Estimated by a model fitted to DFT

monoclinic HfO2, Au in interstitial configuration in charge state +2 | ML-predicted r2SCAN | diffusion barrier 3.14 eV
wurtzite AlN (P63mc), first-neighbour pair formed by P substituting for Al and Zn occupying one Al site | ML-predicted HSE06 | binding energy (positive if they attract) (between neutral defects) 3.44 eV
Ge (Fd-3m), Ru migration by the interstitial mechanism, diamond-cubic, charge +4 | ML-estimated r2SCAN | long-range migration barrier 1.25 eV
4H-SiC, interstitial C next to interstitial Co | ML-estimated HSE06 (remark: shallow levels aren't counted) | transition level above valence band (+1/0) 1.77 eV
cubic In2O3, Te_O-V_O pair | surrogate HSE06 | energy lowering upon pairing, Te_O(+4) + v_O(+2) → Te_O–v_O(+6) -1.37 eV
β-Ga2O3, B_Ga-N_O complex | ML-predicted HSE06 (remark: shallow levels aren't counted) | ε(+1/0) − E_V 1.92 eV
wurtzite GaN, complex of Fe on the Ga site and a Cl atom at an interstitial site | ML-estimated HSE06 | binding energy (positive if they attract) (Fe_Ga(0) + Cl_i(-1) → Fe_Ga–Cl_i(-1)) 0.81 eV